At the ML-r²SCAN+U and HSE06 level, SnNbO$_4$ (P-1) shows a high-frequency dielectric constant of 5.4.
According to ML-HSE06, PtS2O5 (C2/c) has a high-frequency dielectric constant of 3.4.
At the ML-HSE06 level, C$_5$H$_{11}$MnNO$_6$ (Cc) shows a high-frequency dielectric constant of 2.4.
According to ML-HSE06, PbFCl-type strontium fluoroiodide has a high-frequency dielectric constant of 3.4.
According to ML-r²SCANh, BaWS$_4$ (P2$_1$/c) has a high-frequency dielectric constant of 5.1.
According to ML-HSE06, Mg2ZnCd3Si6As12 (Cm) has a high-frequency dielectric constant of 10.
According to ML-r²SCAN, LaSiBO$_5$ (P3$_1$) has a high-frequency dielectric constant of 3.3.
At the ML-r²SCAN level, Rb$_2$NbVTe$_4$ (Fddd) shows an ε$_{elec}$ from r2SCAN of 7.3.
At the ML-r²SCAN level, ZnS2O7 (P-1) shows an ε$_{elec}$ from r2SCAN of 2.5.
At the ML-r²SCAN level, NaSbTi$_2$O$_6$ (P-1) shows an ε$_{elec}$ from r2SCAN of 4.6.
At the ML-r²SCAN and HSE06 level, Cs$_2$RhF$_6$ (P-3m1) shows a high-frequency dielectric constant of 2.4.
At the ML-r²SCAN and r²SCAN+rVV10 level, TlAgMgHgS4 (I-4) shows a high-frequency dielectric constant of 7.3.
At the ML-r²SCAN and r²SCAN+rVV10 level, BaCa$_5$Te$_6$ (C2/m) shows a high-frequency dielectric constant of 5.8.
According to ML-r²SCAN, NaNdW2O8 (I-4) has an ε$_{elec}$ from r2SCAN of 3.7.
According to ML-HSE06, Sn2FeMoO6 (R3) has a high-frequency dielectric constant of 6.1.
According to ML-HSE06, olivine-type Mg$_2$SnS$_4$ has a high-frequency dielectric constant of 4.9.